1. amorphous La69Si16Hf15 oxide: ML-r²SCAN (remark: a learned potential made the glass) static dielectric constant 21.5
2. a-Sr20.8B18.5Y4.9O55.8: ML-r²SCAN (remark: a learned potential made the glass) static dielectric constant 10.5
3. a-Si–B–O–N (29.5 at.% Si, 8.3 at.% B, 43.5 at.% O and 18.7 at.% N): ML-r²SCAN (remark: a learned potential made the glass) static dielectric constant 4.72
4. amorphous Ga20As15Ge4S61: ML-r²SCAN (remark: a learned potential made the glass) static dielectric constant 9.7
5. amorphous Si54C46 at 2.476 g/cm³: ML-r²SCAN (remark: a learned potential made the glass) static dielectric constant 13.6
6. amorphous La41Hf30Nb29 oxide: ML-r²SCAN (remark: a learned potential made the glass) static dielectric constant 22.1
7. a-GeSbTeSe (atomic ratio Ge:Sb:Te:Se = 56:17:12:15): ML-r²SCAN (remark: a learned potential made the glass) static dielectric constant 27.7
8. a-TiSiTeS (atomic ratio Ti:Si:Te:S = 13:16:50:21): ML-r²SCAN (remark: a learned potential made the glass) static dielectric constant 15.2